| Formula | Symmetry | Method | Predicted direct band gap deformation potential ∂Eg,dir/∂ln V [eV] |
|---|---|---|---|
| Ca2MgIn6Te3S18 | P-1 | ML-r²SCAN | 0.32 |